Estimates from a network trained on simulations for real and hypothetical materials (not simulated directly):

Formula  Symmetry  Case  Theory  Remark  Result
monoclinic O9Tb2Ti3  No. 11  -  ML-r²SCANh, of the electrons alone, at long wavelengths  -  refractive index anisotropy (Δn) 0.076
Pm-3n W(111) on Pca21 ZrO2(100)  -  -  ML-r²SCAN+rVV10  -  d_min (film–substrate) 1.97 Å
monoclinic B12Co15Si11  No. 14  -  ML-r²SCAN  -  resistivity–mean free path product (ρλ) 34.2 ×10⁻¹⁶ Ω m²
Li2CdGaS4  Pmn21  -  ML-r²SCAN  -  largest effective e31 of a substrate-clamped film 0.325 C m⁻²
Sr2CdSbO6  Fm-3m  -  ML-r²SCAN  -  44 component of the elastic stiffness tensor in Voigt notation 33.8 GPa
LaAg(WO4)2  P-3m1  -  ML-r²SCAN shifted to the HSE06 gap  -  refractive index at 589 nm for light polarized along c 1.90
orthorhombic BaF4OV  No. 43  -  ML-r²SCAN+U  -  13 component of the elastic stiffness tensor in Voigt notation 37 GPa
Ta4H27C24N2O3  R3m  at 300 K  ML-r²SCAN+rVV10  -  phononic part of the thermal conductivity 2.48 W/(m·K)
tetragonal MnO6PoSb  No. 123  -  ML-r²SCAN+U  -  magnetic ordering temperature in the mean-field approximation 114 K
amorphous Co54B16Y22Fe8  -  -  ML-r²SCAN  a learned potential made the glass  mean bond distance 2.666 Å
orthorhombic Au14Mn2Ni7Pd  No. 65  -  ML-r²SCAN  -  reflectance at 633 nm 59.8 %
rhombohedral Ag4CoGaNiPt2Zn2  No. 166  -  ML-r²SCAN  -  reflectance at 633 nm 65.7 %
triclinic C2CuF6O6Se2  No. 2  -  ML-r²SCAN+rVV10  -  spacing between the uppermost valence band and the next one of like spin 0.431 eV
rhombohedral P3SSc8Te4  No. 166  -  ML-r²SCAN+rVV10  -  bare Drude plasma energy 3.14 eV
monoclinic Co5Rh2  No. 12  -  ML-r²SCAN  -  Pugh ratio (K/G) 2.34
SeO  P1  at 300 K  ML-r²SCAN+rVV10  -  phononic part of the thermal conductivity 1.17 W/(m·K)